Estimates, from a fitted model

ML-estimated band gap [electron volts]
Cu2As1.94V0.06O7: 3.01
K0.4Na0.6LaPdO3: 1.57
Na16Sb2N8O: 1.72
TeBr2: 1.91
HgSb4S7: 1.63
Al0.37Cd0.55Sb0.45Te0.63: 1.47
In2TiBaO6: 3.13
K2Fe0.08V0.92AgO4: 2.34
Ta2Ni3O8: 3.32
La0.95Nd0.05SbSe2O: 0.98
Sr2MnP2 [Cmc2_1, no. 36]: 1.22
Ba2MnSe5: 1.32
Cs2Sb0.9Bi0.1Cl6: 1.93
Pd3Sb6S9.2O0.8I: 1.27
InCl2 [Cmc2_1, no. 36]: 3.83
Nd2BBrO4: 4.84
Ca3Al2Ag12O12: 2.16
Na3CoB5O10: 3.35
CuIrOS [P4/nmm]: 1.07
YSbSe3: 0.99
Ba4In3KSb2Se12: 2.00
Mg0.09C1.91O3: 3.99
Sn0.9966Te0.3S0.7: 0.80
FeAgHg2S4: 1.07